{"formula": "tetragonal NaPN2", "sg": "#122", "case": "sodium vacancy", "xc": "ML-r2SCAN with HSE06 band edges", "remark": "further charges may be stable", "transition level above valence band (0/-1) [eV]": 0.8}
{"formula": "orthorhombic GeAsS", "sg": "#52", "case": "antimony on the sulfur site", "xc": "ML-HSE06", "remark": "further charges may be stable", "transition level above valence band (0/-1) [eV]": 1.5}
{"formula": "Sc3WN5", "sg": "C2/m", "case": "interstitial W", "xc": "ML-HSE06", "remark": "further charges may be stable", "transition level above valence band (0/-1) [eV]": 1.9}
{"formula": "monoclinic NaCaSiO4H", "sg": "#4", "case": "nitrogen on the oxygen site", "xc": "ML-r2SCAN with HSE06 band edges", "remark": "further charges may be stable", "transition level above valence band (0/-1) [eV]": 2.3}
{"formula": "tetragonal AlInAs2", "sg": "#115", "case": "scandium on the indium site", "xc": "ML-r2SCAN+rVV10 with HSE06 band edges", "remark": "further charges may be stable", "transition level above valence band (0/-1) [eV]": 1.8}
{"formula": "monoclinic MnP4", "sg": "#9", "case": "nitrogen on the phosphorus site", "xc": "ML-r2SCAN with HSE06 band edges", "remark": "further charges may be stable", "transition level above valence band (0/-1) [eV]": 1.3}
{"formula": "tetragonal GaCd2AgSe4", "sg": "#121", "case": "chlorine on the selenium site", "xc": "ML-r2SCAN+rVV10 with HSE06 band edges", "remark": "further charges may be stable", "transition level above valence band (0/-1) [eV]": 1.7}
{"formula": "tetragonal CuSrAs", "sg": "#129", "case": "silicon on the arsenic site", "xc": "ML-HSE06", "remark": "further charges may be stable", "transition level above valence band (0/-1) [eV]": 0.0}